Rough figures, taken from calculations and perturbed at random.

In this work, the highest saddle-point energy for solute jumps for V_O-mediated Cl_O diffusion in hexagonal La2O3 (+1 charge state) (remark: If the spin changes on the way, to 2 unpaired electrons, the barrier in r2SCAN could be as low as 2.40 eV; If the spin changes on the way, to 2 unpaired electrons, the barrier in HSE06 could be as low as 2.57 eV) at the approximate HSE06 level is 3.03 eV.
The approximate HSE06 data give the highest saddle-point energy for solute jumps for O migration by the vacancy mechanism in Ge (Fd-3m, diamond-cubic, on Ge's site, paired with a vacancy of Ge, charge 0) (remark: At the lowest form or the saddle a carrier is only weakly bound, and spreads over much of the supercell) as about 1.48 eV.
[approximate r2SCAN] The highest saddle-point energy for solute jumps for S migration by the vacancy mechanism in Ga2O3 (C2/m, β-phase, on O's site, paired with a vacancy of O, charge +2) is 1.26 eV.
The highest saddle-point energy for solute jumps obtained with approximate r2SCAN for V_Al-mediated Mg_Al diffusion in fcc Al is 0.18 eV.
The table lists the approximate HSE06 highest saddle-point energy for solute jumps for V_Si-mediated P_Si diffusion in 4H-SiC (+1 charge state) (remark: The program warned of excitonic_instability at the lowest form or on the highest hop, so an electronic state may not be the lowest; At the highest saddle the closed shell isn't the lowest electronic state; If the spin changes on the way, to 2 unpaired electrons, the barrier in r2SCAN could be as low as 5.53 eV; If the spin changes on the way, to 2 unpaired electrons, the barrier in HSE06 could be as low as 6.24 eV) as about 7.20 eV.
In this work, the highest saddle-point energy for solute jumps for V_Hf-mediated Sc_Hf diffusion in monoclinic HfO2 (-5 charge state) (remark: The guest and the vacancy have formal charges of one sign, so they may repel, and be kept together only by the definition) at the approximate HSE06 level is 2.39 eV.
In the approximate r2SCAN description of V_Rh-mediated Au_Rh diffusion in fcc Rh, the highest saddle-point energy for solute jumps is 1.87 eV.
Property: highest saddle-point energy for solute jumps; system: V_As-mediated Te_As diffusion in zinc blende GaAs (-2 charge state); approximate r2SCAN value: 2.8 eV.
The table lists the approximate r2SCAN highest saddle-point energy for solute jumps for V_O-mediated N_O diffusion in monoclinic ZrO2 (-1 charge state) as about 2.75 eV.
Note that the approximate HSE06 highest saddle-point energy for solute jumps for C migration by the vacancy mechanism in HfO2 (P21/c, monoclinic, on O's site, paired with a vacancy of O, charge 0) is about 3.30 eV.
